Task: estimate the ML-r2SCAN+U result for NiPoO4 [P312].
Answer: F_vib including zero-point energy at 298 K 39 meV atom⁻¹

Q: What does ML-r2SCAN+rVV10 give for orthorhombic KBi3Mo2O10F2 [Ama2]?
A: The F_vib including zero-point energy at 298 K is 16 meV atom⁻¹.

Task: estimate the ML-r2SCAN+U result for orthorhombic CaNi2Sc(AsO4)3 [Imma].
Answer: F_vib including zero-point energy at 298 K 50 meV atom⁻¹

Q: What does ML-r2SCAN+rVV10 give for Sc3Ga3HfS8 [Pmna]?
A: The F_vib including zero-point energy at 298 K is -15 meV atom⁻¹.

Q: What does ML-r2SCAN give for YCr2Si2 [I4/mmm]?
A: The F_vib including zero-point energy at 298 K is 8 meV atom⁻¹.

Task: estimate the ML-r2SCAN+rVV10 result for Mg2ZnBi2 [Ibam].
Answer: F_vib including zero-point energy at 298 K -56 meV atom⁻¹

Q: What does ML-r2SCAN+rVV10 give for KScSe2 [P63/mmc]?
A: The F_vib including zero-point energy at 298 K is -30 meV atom⁻¹.

Task: estimate the ML-r2SCAN result for NaAuI4 [I4/mcm].
Answer: F_vib including zero-point energy at 298 K -82 meV atom⁻¹